Estimates for ideal, clean interfaces

[surrogate r²SCAN+rVV10] Fm-3m Al(100) on P63/mmc Mg(10-11): work of interfacial separation = 1.59 J/m^2
[surrogate r²SCAN+rVV10] Fm-3m TbN(100) on P21/m TiS3(101): work of interfacial separation = 0.91 J/m^2
[surrogate r²SCAN+rVV10] film of monoclinic InTaO4 (010) on trigonal CaMg2N2 (10-11): work of interfacial separation = 1.32 J/m^2
[surrogate r²SCAN+rVV10] film of tetragonal Sr3SiO5 (101) on trigonal Ge2As2Te5 (0001): work of interfacial separation = 0.67 J/m^2
[surrogate r²SCAN+rVV10] Pm-3n Nb3Ge(111) on P-31m InSiTe3(0001) (remark: this method failed a lab check: work of separation): work of interfacial separation = 2.38 J/m^2
[surrogate r²SCAN+rVV10] film of hexagonal Zr3Al3C5 (0001) on cubic AcH2 (111): work of interfacial separation = 1.53 J/m^2
[surrogate r²SCAN+rVV10] film of trirutile MgSb2O6 (100) on tetragonal Ca4Sb2O (001): work of interfacial separation = 1.23 J/m^2
[surrogate r²SCAN+rVV10] film of orthorhombic IrSi (101) on cubic Xe (111) (remark: this method failed a lab check: work of separation): work of interfacial separation = 0.26 J/m^2
[surrogate r²SCAN+rVV10] film of monoclinic BaBiO3 (10-1) on cubic BaF2 (110): work of interfacial separation = 0.75 J/m^2
[surrogate r²SCAN+rVV10] film of cubic MgAu (110) on C15 ZrW2 (100): work of interfacial separation = 3.43 J/m^2
[surrogate r²SCAN+rVV10] film of rhombohedral Y6WO12 (10-11) on cubic LiBr (110): work of interfacial separation = 0.89 J/m^2
[surrogate r²SCAN+rVV10] film of monoclinic Zn3Mo2O9 (001) on rhombohedral RbTmS2 (0001): work of interfacial separation = 0.5 J/m^2
[surrogate r²SCAN+rVV10] film of MoSi2-type TaNi2 (001) on tetragonal TiAl3 (001): work of interfacial separation = 4.16 J/m^2
[surrogate r²SCAN+rVV10] film of trigonal Co2AlSi2 (11-20) on cubic NaF (100) (remark: this method failed a lab check: work of separation): work of interfacial separation = 0.41 J/m^2
[surrogate r²SCAN+rVV10] Pm-3m ScPt3(100) on F-43m CdS(110) (remark: this method failed a lab check: work of separation): work of interfacial separation = 1.79 J/m^2
[surrogate r²SCAN+rVV10] film of orthorhombic Au2O3 (110) on cubic SrF2 (110): work of interfacial separation = 0.98 J/m^2
[surrogate r²SCAN+rVV10] film of cubic C (110) on rhombohedral BaGeF6 (01-12): work of interfacial separation = 0.76 J/m^2
[surrogate r²SCAN+rVV10] film of hexagonal SrPd5 (10-10) on rhombohedral YOF (0001) (remark: this method failed a lab check: work of separation): work of interfacial separation = 0.64 J/m^2
[surrogate r²SCAN+rVV10] I4/mcm Ta2Si(112) on Im-3m Nb(110): work of interfacial separation = 4.44 J/m^2
[surrogate r²SCAN+rVV10] I4/mmm Pt2Si(112) on Cmcm TiSi2(010): work of interfacial separation = 3.21 J/m^2
[surrogate r²SCAN+rVV10] Fd-3m YRh2(100) on C2221 Y3TaO7(010) (remark: this method failed a lab check: work of separation): work of interfacial separation = 2.38 J/m^2
[surrogate r²SCAN+rVV10] film of wolframite InNbO4 (110) on cubic C (100): work of interfacial separation = 1.44 J/m^2
[surrogate r²SCAN+rVV10] P63/mmc Ru(0001) on Pnma Cr3C2(001): work of interfacial separation = 5.31 J/m^2
[surrogate r²SCAN+rVV10] R-3m HgIn(10-14) on Fm-3m LaP(100) (remark: this method failed a lab check: work of separation): work of interfacial separation = 1 J/m^2